The Rh–Al exchange defect in MnRh6Al5 (Cmmm) (charge: 0) was studied in ML-DFT-r2SCAN, where its energy to exchange two nearby atoms equals 2.76 eV.

Within ML-DFT-r2SCAN, the Rh–Te exchange defect in NbRhTe2 (P21/c) (charge: 0) is found to have an energy to exchange two nearby atoms of 3.01 eV.

The Cu–Pd exchange defect in Pd2CuIn4 (R-3m) (charge: 0) was studied in ML-DFT-r2SCAN, where its energy to exchange two nearby atoms equals 0.15 eV.

Within ML-DFT-r2SCAN, the Sn–Mg exchange defect in Mg2SnS4 (P42/ncm) (charge: 0) is found to have an energy to exchange two nearby atoms of 1.38 eV.

Within ML-DFT-r2SCAN, the Ge–Zr exchange defect in Zr3GeO8 (I-42m) (charge: 0) is found to have an energy to exchange two nearby atoms of 1.32 eV.

Within ML-DFT-r2SCAN, the Rh–Ta exchange defect in TaRh3 (P-6m2) (charge: 0) is found to have an energy to exchange two nearby atoms of 1.27 eV.

The Y–Na exchange defect in Na4YPu3S8 (R-3m) (charge: 0) was studied in ML-r2SCAN+rVV10, where its energy to exchange two nearby atoms equals 0.34 eV.

Within ML-DFT-r2SCAN, the Rh–Li exchange defect in LiRhO2 (R-3m) (charge: 0) is found to have an energy to exchange two nearby atoms of 2.34 eV.

The Ga–Na exchange defect in NaGaI4 (C2/c) (charge: 0) was studied in ML-DFT-r2SCAN, where its energy to exchange two nearby atoms equals 1.70 eV.

Within ML-DFT-r2SCAN, Ba and Se on each other's sites in BaSe (Cmcm) (charge: 0) is found to have an energy to exchange two nearby atoms of 8.38 eV.

The Ag–Hf exchange defect in Ag2Hf2O5 (Pna21) (charge: 0) was studied in ML-DFT-r2SCAN, where its energy to exchange two nearby atoms equals 2.18 eV.

The Cu–W exchange defect in CuWO4 (copper tungstate) (P-1) (charge: 0) was studied in ML-DFT-r2SCAN, where its energy to exchange two nearby atoms equals 3.29 eV.

Within ML-DFT-r2SCAN, the C–Li exchange defect in LiHC2O2 (P-1) (charge: 0) is found to have an energy to exchange two nearby atoms of 3.66 eV.

The Ge–Ru exchange defect in GeRuO4 (P3121) (charge: 0) was studied in ML-DFT-r2SCAN, where its energy to exchange two nearby atoms equals 1.24 eV.

Within ML-DFT-r2SCAN, the Ti–Tc exchange defect in Ti3Tc2Zn (P-3m1) (charge: 0) is found to have an energy to exchange two nearby atoms of 0.57 eV.

Within ML-DFT-r2SCAN, the Cd–Ni exchange defect in Nd2Ni2Cd (P4/mbm) (charge: 0) is found to have an energy to exchange two nearby atoms of 1.01 eV.